Calculated results with some random noise added

Task: estimate the approximate DFT-HSE06 result for an antimony substitutional paired with an antimony substitutional in diamond cubic Si.
Answer: binding energy (energy released on pairing) for Sb_Si^{+} + Sb_Si^{+} + e⁻ → (Sb_Si–Sb_Si)^{+} -0.55 eV